ML estimates for known or invented materials (not first-principles results)

Er2ThS6 (P42/nmc, no. 137) was studied in ML-r2SCAN+rVV10 shifted to the HSE06 gap, where its refractive index at 589 nm (across c) equals 3.17.
Ti5CrGa2 (P-4m2, no. 115) was studied in ML-DFT-r2SCAN, where its density equals 5.64 g/cm³.
Within ML-DFT-r2SCAN, MgPd2In2 (P4/mbm) is found to have a mean sound speed of 2.38 km/s.
Ca2LuSbO6 (P21/m, no. 11) was studied in ML-r2SCAN shifted to the HSE06 gap, where its refractive index at long wavelengths equals 1.91.
Sr2ZnSbS5 (Cmc21, no. 36) was studied in ML-DFT-r2SCAN, where its rms Fermi velocity equals 2.40 ×10⁵ m/s.
ordered NaMgAs0.5P0.5 (P4mm, no. 99) was studied in ML-DFT-r2SCAN, where its birefringence equals 0.196.
Ac2Al5Zn6Ga6Co6 (P-4m2, no. 115) was studied in ML-DFT-r2SCAN, where its cohesive energy equals 3.45 eV/atom.
BaGa2Ag6Sn4 (Pmm2, no. 25) was studied in ML-DFT-r2SCAN, where its volume equals 22.3 Å³ per atom.
Sr2MgSiO6 (I4/m) was studied in ML-r2SCAN shifted to the HSE06 gap, where its estimated onset above band gap equals 0.233 eV.
TiF4 (I41/a) was studied in ML-r2SCAN shifted to the HSE06 gap, where its refractive index at 589 nm equals 1.65.
Within ML-DFT-r2SCAN, V2Ni2Pt6Au (Pbam, no. 55) is found to have an estimated band gap with spin-orbit coupling of 0.00 eV.
RbPdH2 (Cmcm, no. 63) was studied in ML-DFT-r2SCAN, where its least unscreened plasma energy over polarisations equals 0.22 eV.
SrCoZnGe2 (I-4m2, no. 119) was studied in ML-DFT-r2SCAN, where its unscreened plasma energy of free electrons equals 2.57 eV.
RbBiSe2 (R-3m, no. 166) was studied in ML-r2SCAN+rVV10, where its hole mass (along c) equals 6.7 m_e.
Sr7CaSe5Ti3O24 (Cm, no. 8) was studied in ML-r2SCAN+U shifted to the HSE06 gap, where its estimated onset above band gap equals 0.266 eV.
MgRhF6 (C2/m, no. 12) was studied in ML-DFT-HSE06, where its birefringence equals 0.050.